Estimated by a model fitted to DFT

Within surrogate HSE06, interstitial Cl next to interstitial F in zinc-blende GaAs in F-43m (remark: shallow levels aren't counted) is found to have an energy of the 0/-2 transition above the valence band top of 1.09 eV.

Within surrogate HSE06, a complex of scandium replacing an indium atom and an extra, interstitial oxygen atom in InGaZnO4 in P2/m (an ordered alloy) (remark: shallow levels aren't counted) is found to have an energy of the +2/+1 transition above the valence band top of 0.21 eV.